Rough figures, taken from calculations and perturbed at random.

Our approximate r2SCAN estimate of the shift in band alignment of In0.5Ga0.5As with respect to InP for N incorporated on As or P sites at the In0.5Ga0.5As/InP(001) heterojunction interface (areal density 0.72 × 10¹⁴ cm⁻²) is 0.0 eV.
Our approximate r2SCAN estimate of the Em (3D, upper bound) for diffusion of interstitial Co in rutile titanium dioxide (No. 136, q=+3) (remark: 1 of the search's elastic bands or relaxations gave no result, which could hide a lower path; The test that the top is a first-order saddle didn't settle; At the highest saddle the closed shell isn't the lowest electronic state; If the spin changes on the way, to 2 unpaired electrons, the barrier in r2SCAN could be as low as 1.09 eV; If the spin changes on the way, to 2 unpaired electrons, the barrier in HSE06 could be as low as 0.88 eV; If the spin changes on the way, to 4 unpaired electrons, the barrier in r2SCAN in the smaller cell could be as low as 1.37 eV) is about 3.04 eV.
In approximate HSE06, the metastable transition level ε(−4/−3) measured from the VBM associated with a C–Ge defect pair (CO–GeZr) in monoclinic zirconia (remark: some electrons of C_O–Ge_Zr(-4) may be the host's own) is about 4.64 eV.
Note that the approximate HSE06 pair binding energy for neutral defects (> 0 is attractive) for a Si–O defect pair (Si_Ga–O_i) in IGZO (No. 10, compositionally ordered alloy) is 0.47 eV.
When V_Al-mediated Ga_Al diffusion in wurtzite aluminum nitride (No. 186, q=-3) is treated with approximate r2SCAN, the 2D migration barrier in the (0 0 1) plane is about 2.4 eV.
[approximate r²SCAN+rVV10] The unrelaxed work of separation W_sep for a Td-WTe2 contact to HfSe2 monolayer is about 0.3 J/m^2.
The approximate HSE06+SOC functional places the band offset VBM(CdS0.5625Te0.4375) − VBM(ZnTe) for CdS0.5625Te0.4375/ZnTe on GaSb(001) at -0.11 eV.
Within approximate r2SCAN, the Em (3D, upper bound) for V_Hf-mediated Ti_Hf diffusion in monoclinic hafnium oxide (No. 14, q=-4) comes to 3.9 eV.
Note that the approximate r²SCAN+rVV10 with HSE06 band edges band offset VBM(CuI) − VBM(Sr3GeO) for Sr3GeO(100) with a cubic CuI(110) overlayer is about -1.90 eV.
For Na in an interfacial interstitial site of the Si0.75Ge0.25/Si(110) heterostructure (areal density 1.19 × 10¹⁴ cm⁻²) (remark: the alloy is an ordered stand-in), the approximate HSE06 E_rel of an interstitial in bulk Si vs. the main interface site is about 0.17 eV.
If you need the energy to transfer the dopant from the InAs interior to the interface for InAs on GaSb(001) with H incorporated interstitially at the interface (areal density 1.33 × 10¹⁴ cm⁻²), approximate HSE06 gives 0.00 eV.
The table lists the approximate HSE06 pair binding energy for neutral defects (> 0 is attractive) for a Cd–Si defect pair (CdGa–SiGa) in 3C-gallium phosphide as about 2.82 eV.
For substitutional Te on the P site at the In0.5Al0.5P/In0.5Ga0.5P(001) interface (areal density 1.55 × 10¹⁴ cm⁻²), the energy at the P site in bulk In0.5Ga0.5P relative to the main interface site expected from approximate r2SCAN is -0.03 eV.
Method: approximate r2SCAN; property: pair binding energy for (Mg_Hf-Mg_Hf)[0] formed from Mg_Hf[0] + Mg_Hf[0] (> 0 is attractive); structure: Mg on Hf's site next to Mg on Hf's site in HfZrO4 (Pc, an ordered alloy) (remark: the host may rearrange around Mg_Hf–Mg_Hf(0); the host may rearrange around Mg_Hf(0)); value: 1.75 eV.
